Q: What does ML-r2SCAN+rVV10 give for the AgAlSiTe4 (100) surface in No. 82?
A: The valence band maximum below the vacuum level is 5.35 eV.

Task: estimate the ML-r²SCAN result for the Y3MgCo3 (130) surface in No. 63.
Answer: surface energy γ 1.22 J/m²

Task: estimate the ML-r2SCAN+rVV10 result for a-Se96Ge4 (remark: a learned potential made the glass).
Answer: elastic modulus (E) 11.5 GPa

Q: What does ML-r²SCAN give for Hf2MnCuC in P4/mmm?
A: The intraband plasma frequency is 2.98 eV.

Q: What does ML-r²SCAN give for the (101) surface of CaSb2O6 in Pnma?
A: The surface energy γ is 1.33 J/m².

Q: What does ML-HSE give for PrGa3C3 in No. 194 (remark: 4f levels left out)?
A: The predicted E_gap is 0.05 eV.

Task: estimate the ML-HSE result for W on Nb's site in NbOCl3 in P21/c (remark: further charges may be stable).
Answer: trap level Et − Ev (1+/0) 2.70 eV

Q: What does an ML model of the study of adsorption in HSE06+D4 (starting from r2SCAN's structures) give for the Nb3O7 (001) surface in No. 5?
A: The adsorption energy of oxygen from HSE06 with the D4 dispersion correction is -0.05 eV.

Task: estimate the ML-r²SCAN result for Sc2Ta3Ge4 in No. 14.
Answer: intrinsic resistivity at 300 K 59 uOhm cm

Task: estimate the ML-r²SCAN result for ZnCaSn2N4 in No. 82.
Answer: predicted E_gap 0.82 eV

Task: estimate the ML-r2SCAN+rVV10 result for the La2FeCrO6 (001) surface in No. 14.
Answer: surface energy γ 1.60 J/m²

Q: What does ML-HSE give for SrCa3Sn2 in P2/c?
A: The predicted E_gap is 0.63 eV.